{"formula": "Ag1 Au4 Cu3 Ga2", "sg": "P-4m2, no. 115", "xc": "ML-r2SCAN", "r.m.s. Fermi speed [×10⁵ m/s]": 10.0}
{"formula": "In1 Sm5 Zn4", "sg": "P4/mmm, no. 123", "xc": "ML-r2SCAN", "r.m.s. Fermi speed [×10⁵ m/s]": 3.45}
{"formula": "Fe2 Pt6 Sb1", "sg": "Fmmm, no. 69", "xc": "ML-r2SCAN", "r.m.s. Fermi speed [×10⁵ m/s]": 5.21}
{"formula": "Co3 Pd3 Pt1 Y1", "sg": "P42/nmc, no. 137", "xc": "ML-r2SCAN", "r.m.s. Fermi speed [×10⁵ m/s]": 3.84}
{"formula": "Co3 Ir1 La1 Sb4 Y1", "sg": "P-4m2, no. 115", "xc": "ML-r2SCAN", "r.m.s. Fermi speed [×10⁵ m/s]": 3.65}
{"formula": "Mo3 Ru2", "sg": "Pmma, no. 51", "xc": "ML-r2SCAN", "r.m.s. Fermi speed [×10⁵ m/s]": 3.93}
{"formula": "Li2NiIn", "sg": "F-43m", "xc": "ML-r2SCAN", "r.m.s. Fermi speed [×10⁵ m/s]": 7.87}
{"formula": "Sc3Tl", "sg": "Pnma", "xc": "ML-r2SCAN", "r.m.s. Fermi speed [×10⁵ m/s]": 1.60}
{"formula": "Ca2RhAl3", "sg": "R-3m", "xc": "ML-r2SCAN", "r.m.s. Fermi speed [×10⁵ m/s]": 5.76}
{"formula": "Ba2CaLaS4", "sg": "P2/m", "xc": "ML-r²SCAN+rVV10", "r.m.s. Fermi speed [×10⁵ m/s]": 6.47}
{"formula": "CeCuSn", "sg": "P63/mmc", "xc": "ML-r2SCAN", "r.m.s. Fermi speed [×10⁵ m/s]": 3.10}
{"formula": "Cu2 Ga1 Mg7", "sg": "P-4m2, no. 115", "xc": "ML-r2SCAN", "r.m.s. Fermi speed [×10⁵ m/s]": 9.3}
{"formula": "Hf3 Ir1 Zn2", "sg": "P-3m1, no. 164", "xc": "ML-r2SCAN", "r.m.s. Fermi speed [×10⁵ m/s]": 3.30}
{"formula": "Co2 In8 La5 Rh4", "sg": "P-42m, no. 111", "xc": "ML-r2SCAN", "r.m.s. Fermi speed [×10⁵ m/s]": 2.78}
{"formula": "Nb1 S6 Sn2", "sg": "C2/m, no. 12", "xc": "ML-r²SCAN+rVV10", "r.m.s. Fermi speed [×10⁵ m/s]": 3.62}
{"formula": "Mn2 N1 Rh1", "sg": "P4/mmm, no. 123", "xc": "ML-r2SCAN", "r.m.s. Fermi speed [×10⁵ m/s]": 4.18}
{"formula": "C4 Ga4 Sc1 Ta4 Ti3", "sg": "Pmmm, no. 47", "xc": "ML-r2SCAN", "r.m.s. Fermi speed [×10⁵ m/s]": 3.90}
{"formula": "NiRuIn2", "sg": "P4/nmm", "xc": "ML-r2SCAN", "r.m.s. Fermi speed [×10⁵ m/s]": 5.04}
{"formula": "Pt1 Sc2 Ti1", "sg": "Cmcm, no. 63", "xc": "ML-r2SCAN", "r.m.s. Fermi speed [×10⁵ m/s]": 2.30}
{"formula": "Au1 Ni1 S2", "sg": "P4/mmm, no. 123", "xc": "ML-r2SCAN", "r.m.s. Fermi speed [×10⁵ m/s]": 4.38}
{"formula": "P4 Ta7", "sg": "C2/m, no. 12", "xc": "ML-r2SCAN", "r.m.s. Fermi speed [×10⁵ m/s]": 3.19}
{"formula": "Co2 In3 N4 Ta2 V1", "sg": "P1, no. 1", "xc": "ML-r2SCAN", "r.m.s. Fermi speed [×10⁵ m/s]": 3.23}
{"formula": "Cu2 Ga3 Pr1", "sg": "Cmcm, no. 63", "xc": "ML-r2SCAN", "r.m.s. Fermi speed [×10⁵ m/s]": 5.07}
{"formula": "Ca1 Ga1 Mg1 Y1", "sg": "F-43m, no. 216", "xc": "ML-r2SCAN", "r.m.s. Fermi speed [×10⁵ m/s]": 5.15}
{"formula": "Ga2 Pd1 Tb1", "sg": "Cmcm, no. 63", "xc": "ML-r2SCAN", "r.m.s. Fermi speed [×10⁵ m/s]": 5.81}
{"formula": "ZnIrCr", "sg": "Pnma", "xc": "ML-r2SCAN", "r.m.s. Fermi speed [×10⁵ m/s]": 3.08}
{"formula": "Cr1 Mn3 Pd1 Ru2 V1", "sg": "P4/nmm, no. 129", "xc": "ML-r2SCAN", "r.m.s. Fermi speed [×10⁵ m/s]": 3.37}
{"formula": "Ag1 As3 La2 Pt4", "sg": "P-4m2, no. 115", "xc": "ML-r2SCAN", "r.m.s. Fermi speed [×10⁵ m/s]": 4.72}
{"formula": "Cd2 K1 Sb6 Sn3", "sg": "C2/c, no. 15", "xc": "ML-r²SCAN+rVV10", "r.m.s. Fermi speed [×10⁵ m/s]": 3.97}
{"formula": "VPt6Ga", "sg": "P4/mmm", "xc": "ML-r2SCAN", "r.m.s. Fermi speed [×10⁵ m/s]": 3.33}
{"formula": "Al1 Ba8 Ge16 Mg8 Zn7", "sg": "P31m, no. 157", "xc": "ML-r2SCAN", "r.m.s. Fermi speed [×10⁵ m/s]": 5.69}
{"formula": "Ba5 In6 Sr1", "sg": "Immm, no. 71", "xc": "ML-r2SCAN", "r.m.s. Fermi speed [×10⁵ m/s]": 5.32}